{"formula": "Au(111) on top of BiOCl(001)", "xc": "ML-r²SCAN+rVV10 with HSE06 band edges", "barrier height Φ_Bn [eV]": 0.37}
{"formula": "CuAu(101) on top of MgF2(100)", "xc": "ML-r²SCAN+rVV10 with HSE06 band edges", "barrier height Φ_Bn [eV]": 2.98}